# Values estimated by a neural network for known or invented materials (not first-principles results)

crystal  space group  theory  phonon-limited resistivity at 300 K [μΩ cm]
Ga8SiGe7  Pnma  ML-PBEsol+SOC  43